Surrogate-model predictions for real and hypothetical materials

crystal	method	remark	ideal work of separation [J m-2]
ReB$_2$(10$\bar{1}$0)–La(001) interface	ML-r2SCAN+rVV10	this method failed a lab check	3.7
Ni(111) on LaGaO3(010) (orthorhombic perovskite structure)	ML-r2SCAN+rVV10	this method failed a lab check	2.3
Ru(0001) on Ta3N5(110) (pseudobrookite structure)	ML-r2SCAN+rVV10	this method failed a lab check	2.3
Al-terminated AlB$_2$(0001)–Au(111) interface	ML-r2SCAN+rVV10	this method failed a lab check	2.5